Within ML-r2SCAN+rVV10, VAg2As2 (space group R-3m) is found to have a reflectance (dip in reflectance) of 44.4 %.

K3RhF7 (space group P4/mbm) was studied in ML-r2SCAN+U, where its hole mass (along c) equals 17.5 m_e.

Within ML-r2SCAN, Ta3CoScPtAl3 (space group I-4m2) is found to have a universal anisotropy index of 0.183.

the AlSb0.75P0.25/Al0.5In0.5Sb heterojunction (substrate: InAs(001)) was studied in ML-HSE06 + spin-orbit coupling, where its estimated second layer's gap equals 0.97 eV.

A vacancy on the Ge sublattice in ordered Sn0.5Ge0.5Te (space group Pnma) was studied in ML-HSE06 (remark: further charges may be stable), where its transition level below conduction band (0/-1) equals 0.51 eV.

Within ML-r2SCAN, Si(SeO3)2 (space group P21/c) (for T = 300 K) is found to have a lattice thermal conductivity of 13.6 W/(m K).

Within ML-r2SCAN, RbNbB2O6 (space group Pc) is found to have a density of 3.52 g/cm³.

Mg2AlGaIrPt9 (space group I4/mmm) was studied in ML-r2SCAN, where its reflectance (dip in reflectance) equals 59.3 %.

Within ML-r2SCAN, Sr2Au5Al5 (space group Amm2) is found to have an elastic constant (C66) of 39.4 GPa.

Y5Ag3IrPd3Ru3 (space group R-3m) was studied in ML-r2SCAN (remark: probably metallic, and in good metals electrons carry most of the heat), where its minimum lattice thermal conductivity equals 0.684 W/(m K).

Within ML-r2SCAN+rVV10, Cd(0001) on TaB(101) (CrB structure) (remark: this method failed a lab check) is found to have a contact angle of 0 degrees.

Within ML-r2SCAN shifted to the HSE06 gap, TlGeS2F (space group P21/m) is found to have a birefringence at long wavelengths of 0.267.

Within ML-r2SCAN+rVV10, MnAs(10-10) on MgAl2C2(0001) is found to have a shortest distance across of 2.29 Å.

Within ML-r2SCAN, Mn2NiIr9 (space group Pbam) is found to have a resistivity times mean free path along best axis of 9.2 ×10⁻¹⁶ Ω m².

Within ML-r2SCAN+U, CaFe2Ti4O12 (space group C2) is found to have a distance to the next conduction band of its spin of 0.01 eV.

Within ML-r2SCAN with HSE06 band edges, Sm on Mg's site in MgSc2O4 (space group P4122) (remark: further charges may be stable; 4f levels left out) is found to have a transition level below conduction band (+1/0) of 0.68 eV.

ordered Sc3P0.5Sb1.5 (space group P21/m) was studied in ML-r2SCAN, where its lowest plasma frequency equals 1.23 eV.

SrIn2P2(0001) on BeAl2O4(010) was studied in ML-r2SCAN+rVV10, where its interface dipole equals 0.39 eV.

Mg2IrPd (space group P4/mmm) was studied in ML-r2SCAN, where its hydrostatic bulk modulus equals 130 GPa.

Within ML-r2SCAN+U, Cu4V2O9 (space group P-3c1) is found to have a hydrostatic bulk modulus of 167 GPa.

Ba(110) on SrF2(110) (fluorite structure) was studied in ML-r2SCAN+rVV10 (remark: this method failed a lab check), where its work of adhesion (at most twice the metal's surface energy) equals 0.52 J/m².

Within ML-r2SCAN, Ti20Ag4Pd3Ru21 (space group Immm) is found to have a rms Fermi velocity of 3.91 ×10⁵ m/s.

Within ML-r2SCAN, CaCrO (space group P4/nmm) is found to have a largest atomic moment of 2.96 μB.

AlCo2Zn (space group P4/mmm) was studied in ML-r2SCAN, where its interband ε2 (0.75 eV) equals 29.4.

Within ML-r2SCAN and r2SCAN+rVV10, FrSn2Br5 (space group I4/mcm) is found to have a highest polar longitudinal frequency of 179 cm-1.

Within ML-r2SCAN shifted to the HSE06 gap, Sr2ScAmO6 (space group P21/c) is found to have an onset of direct absorption at 10 per μm of 3.50 eV.

Within ML-r2SCAN+rVV10, Ba2Ca2As2O (space group I4/mmm) is found to have a minimum lattice thermal conductivity of 0.622 W/(m K).

Within ML-HSE06, a vanadium-for-Zr substitution in zirconium(IV) oxide (space group P21/c) (remark: further charges may be stable) is found to have a transition level below conduction band (+1/0) of 3.39 eV.

K3Hg2F7 (space group I4/mmm) was studied in ML-r2SCAN, where its hole mass (in the ab plane) equals 1.05 m_e.

La5Mg2Ru3 (space group I213) was studied in ML-r2SCAN, where its states at Fermi level equals 0.544 per eV per atom.

amorphous Ni74Si10Nb11W5 was studied in ML-r2SCAN (remark: a learned potential made the glass), where its mean bond length equals 2.541 Å.

Within ML-r2SCAN, RbNaCr2P4S14 (space group Pccm) is found to have an electron density of states mass of 8.4 m_e.